These calculated values have been blurred a little, so none is exact

formula, symmetry, case, functional, remark, result
wurtzite ZnO, -, F_O substitution next to a vacancy on the Zn site, approximate HSE06, -, energy released by the reaction F_O(+1) + v_Zn(-2) → F_O–v_Zn(-1) 1.51 eV
4H-SiC, P63mc, missing Si atom beside substitutional Mg on the Si sublattice, approximate HSE06, Mg_Si–v_Si(-1) can rearrange into a lower defect; the host may rearrange around Mg_Si–v_Si(-1); Mg_Si–v_Si can rearrange into a lower defect; v_Si can rearrange into a lower defect, association energy for Mg_Si(-1) + v_Si(0) → Mg_Si–v_Si(-1) 0.31 eV
silicon, -, nearest-neighbor pair of Ga in place of one Si atom and B at a Si site, approximate HSE06, -, binding energy (Fermi level at mid-gap) -0.29 eV
bixbyite Sc2O3, -, Al-on-Sc substitution directly beside the Mg_Sc substitutional defect, approximate HSE06, -, charge-conserving binding energy for Al_Sc(0) + Mg_Sc(-1) → Al_Sc–Mg_Sc(-1) -0.34 eV
HfZrO4, Pc, "Ta on Hf's site next to Y on Zr's site, an ordered alloy", approximate HSE06, some electrons of Ta_Hf–Y_Zr(-3) may be the host's own, fixed-charge binding energy (q = -3) -0.47 eV
wurtzite AlN, P63mc, nearest-neighbour configuration of interstitial H and the Al vacancy, approximate HSE06, v_Al can rearrange into a lower defect, binding energy with the Fermi level at the conduction band's bottom -0.13 eV
monoclinic HfO2, -, nearest-neighbour pair of La at a site normally held by Hf and one Nb atom in place of a host Hf atom, approximate HSE06, -, fixed-charge binding energy for La_Hf(-1) + Nb_Hf(+1) → La_Hf–Nb_Hf(0) 0.48 eV
cubic Y2O3, -, Zr_Y substitution beside a Ca_Y substitution, approximate HSE06, -, association energy for Ca_Y(-1) + Zr_Y(-1) → Ca_Y–Zr_Y(-2) -0.2 eV
"SiGe, ordered as zinc blende (the real alloy is random)", -, B on Si's site next to a vacancy of Si, approximate HSE06, B_Si–v_Si can rearrange into a lower defect; B_Si(-1) can rearrange into a lower defect, pair binding energy (B_Si(-1) + v_Si(0) → B_Si–v_Si(-1)) 0.55 eV
rutile TiO2, -, F substituting for O adjacent to Al on the Ti sublattice, approximate HSE06, sensitive to the host's soft mode, binding energy of the -1 complex 0.21 eV
theta-Al2O3, -, Si on Al's site next to a vacancy of Al, approximate HSE06, the host may rearrange around Si_Al–v_Al(+2); v_Al(+2) can rearrange into a lower defect; the host may rearrange around v_Al(+2), binding energy at E_F = the valence band's top -1.38 eV
rhombohedral perovskite LaAlO3, -, Mg on Al's site next to N on O's site, approximate HSE06, -, "energy lowering upon pairing, Mg_Al(-1) + N_O(0) → Mg_Al–N_O(-1) -0.37 eV"
alpha-quartz SiO2, P3221, S_O substitutional defect paired with substitutional N on the O site at nearest-neighbour distance, approximate HSE06, -, association energy for N_O(0) + S_O(0) → N_O–S_O(0) -0.16 eV
baddeleyite (ZrO2), -, nearest-neighbour pair of the F_i defect and Hf occupying one Zr site, approximate HSE06, Hf_Zr–F_i can rearrange into a lower defect; F_i can rearrange into a lower defect, binding energy (positive if they attract) (Fermi level at the conduction band's bottom) -0.17 eV
rock-salt MgO, -, nitrogen substituting for oxygen next to nitrogen in place of one oxygen atom, approximate HSE06, N_O–N_O(+4) may not be converged, energy released by the reaction N_O(+1) + N_O(+3) → N_O–N_O(+4) 3.41 eV
bixbyite In2O3, -, one Ga atom in place of a host In atom with the V_O defect as its nearest neighbour, approximate HSE06, -, binding energy (Fermi level at the host's own trapped hole's level) 0.44 eV